Surrogate-model predictions

- P6̄m2 MoC(101̄0) deposited on P4/mmm MnPt(110): ML-r2SCAN+rVV10 work of separation 3.9 J/m²
- Im-3m Cr(110) on R-3 ZnPtF6(12-32): ML-r2SCAN+rVV10 (remark: this method failed a lab check: work of separation) work of separation 4.8 J/m²